We used a machine-learned model to estimate what the named method would give for every value below; these are not calculations or measurements. Some random noise has been added.

What does estimated HSE06 give for the defect-pair binding energy of Fe substituting for Si and one C atom in an interstitial position side by side in SiGe, ordered as zinc blende (the real alloy is random) (remark: all defects neutral)? about 1.8 eV.
The value we adopt for the estimated HSE06 incremental binding energy (separate cluster and interstitial minus the combined complex, all neutral) of Mn at an interstitial site bound to the Sb3V cluster in germanium is 2.7 eV.
Turning to a single Mg atom replacing Zr and the Bi-on-O substitution in adjacent positions in the monoclinic ZrO2 lattice, the estimated HSE06 neutral binding energy (referenced to the two isolated neutral defects, positive if pairing is favoured) amounts to 3.56 eV.
Within estimated r2SCAN, the interface segregation energy (referenced to the dopant inside the semiconductor, negative if the best interface site attracts it) for one Zn atom in an interstitial position in the interfacial region of Sc2Pt/Si(110) (remark: an idealized interface) comes to -1.7 eV.
The estimated r2SCAN functional places the work of separation (relaxed, with the impurity staying on whichever surface gives the lower energy) for the Ag(111)/SiO2(001) (α-cristobalite structure) interface with an amount of Zr equivalent to 0.40 ML (remark: not checked against measurements) at 1.6 J/m².
In estimated HSE06, the pairing energy (isolated neutral defects minus neutral pair, positive if bound) associated with a complex of Ca at a site normally held by Si and B occupying one Si site at nearest-neighbour separation in SiGe, ordered as zinc blende (the real alloy is random) is 0.63 eV.
The short answer is that the estimated HSE06 interstitial trapping energy for the complex formed when interstitial Ni joins a single Ga4V defect in silicon (remark: all defects neutral) is 1.44 eV.
Within the estimated HSE06 approximation, the defect-defect binding energy for ZnTe (F-43m) with an interstitial Hf atom sitting right next to one Cl atom in place of a host Te atom (remark: all defects neutral) takes the value about 0.35 eV.
With the estimated r2SCAN functional, the interface segregation energy (referenced to the dopant inside the semiconductor, negative if the best interface site attracts it) for interstitial N at the interface between amorphous Zr0.7La0.3O1.85 and Si(001) (remark: an idealized interface; a learned potential made the glass) works out to -1.22 eV.
Based on estimated HSE06, the neutral-state binding energy for the Re_W substitutional defect and one Br atom in place of a host Se atom on neighbouring sites in WSe2 (P63/mmc) is estimated at 1.3 eV.
Method: estimated r2SCAN; property: segregation energy (final minus initial energy as the dopant leaves the semiconductor interior for the best interface site); structure: the Ru_i defect at the Sr5Ge3/Si(110) interface (remark: an idealized interface); value: -2.92 eV.
With exchange and correlation described by estimated r2SCAN, the segregation energy (best interface site versus semiconductor bulk, negative values favour pile-up) for substitutional As at the interface of CaGe on SiGe(001) (remark: an idealized interface) is -0.38 eV.
Estimated HSE06 puts the pair binding energy for a pair of adjacent defects in SiGe, ordered as zinc blende (the real alloy is random) comprising Zr at a site normally held by Si and N on the Si sublattice (remark: all defects neutral) at about 1.1 eV.
The estimated HSE06 functional places the pairing energy (isolated neutral defects minus neutral pair, positive if bound) for the W interstitial in the first coordination shell of a single P atom replacing Si in silicon at 0.2 eV.
